Surrogate-model predictions

MoSi₂(101)/KLaS₂(101̄1) stack by ML-r2SCAN+rVV10 (remark: this method failed a lab check: work of separation) → work of separation 0.9 J/m²
Rh(001)/cubic perovskite-type SrVO₃(110) by ML-r2SCAN+rVV10 (remark: this method has passed no lab check, and failed one on pairs that react) → work of separation 1.76 J/m²